Machine-learning estimates, not calculations

Task: estimate the estimated HSE06 result for interstitial Be adjacent to the Te_N substitutional defect in beta-Si3N4 (P63/m) (remark: shallow levels aren't counted).
Answer: ε(-1/-3) referenced to the valence band edge 5.77 eV

Task: estimate the estimated HSE06 result for O at a C site paired with interstitial C in diamond (remark: shallow levels aren't counted).
Answer: transition level below conduction band (+2/+1) 4.99 eV

Task: estimate the ML-HSE06 result for the Ti-on-B substitution next to one Zr atom in place of a host B atom in cubic BN (remark: shallow levels aren't counted).
Answer: transition level above valence band (+2/+1) 2.81 eV

Q: What does ML-predicted HSE06 give for a single Ti atom replacing Hf next to Se on the O sublattice in monoclinic HfO2?
A: The fixed-charge binding energy (q = +4) is 1.3 eV.

Q: What does ML-estimated HSE06 give for the Mn_Hf-Sc_Hf pair in Hf0.5Zr0.5O2 in hafnia's polar orthorhombic form, with Hf and Zr in alternate (001) planes?
A: The binding energy of the 0 complex is 0.27 eV.

Task: estimate the ML-r2SCAN result for Bi_int with charge +3 in SiC (4H).
Answer: migration barrier 3.12 eV

Task: estimate the surrogate HSE06 result for Al in place of one Ga atom paired with C on the Ga site in beta-Ga2O3 (C2/m).
Answer: binding energy for all-neutral constituents 0.05 eV

Q: What does ML-estimated HSE06 give for the nearest-neighbour configuration of a single Li atom replacing In and the W-on-In substitution in bixbyite In2O3?
A: The binding energy at E_F = the conduction band's bottom is 2.56 eV.

Task: estimate the estimated HSE06 result for the Sr_Ga-Ta_Ga pair in zinc-blende GaP (F-43m) (remark: shallow levels aren't counted).
Answer: thermodynamic 0/-1 level above the valence band 1.68 eV

Task: estimate the estimated HSE06 result for interstitial Cr next to interstitial Mn in sinoite (Si2N2O) (remark: shallow levels aren't counted).
Answer: 0/-1 level below the conduction band minimum 1.11 eV

Task: estimate the ML-estimated HSE06 result for Hf occupying one Zn site as a nearest neighbour of Ga on the Zn sublattice in wurtzite ZnO.
Answer: equilibrium binding energy at the valence band's top -0.87 eV

Q: What does estimated HSE06 give for F in place of one O atom paired with Te at an O site in monoclinic ZrO2 (P21/c)?
A: The binding energy of the +1 complex is 0.4 eV.

Q: What does surrogate r2SCAN give for Pd_Nb + V_Nb complex in Nb (Im-3m) (bcc)?
A: The migration energy is 1.25 eV.

Task: estimate the ML-estimated HSE06 result for bromine in place of one sulfur atom paired with a C_Mo substitution in 2H-MoS2 (P63/mmc) (remark: shallow levels aren't counted).
Answer: 0/-1 level relative to the VBM 0.53 eV

Task: estimate the estimated r2SCAN result for Sb migration by the interstitial mechanism in Ge (Fd-3m) (diamond-cubic, charge +2).
Answer: diffusion barrier 1.18 eV

Q: What does estimated HSE06 give for Ga in place of one W atom beside Ba replacing a W atom in bulk 2H-WSe2?
A: The binding energy with the Fermi level at mid-gap is 0.94 eV.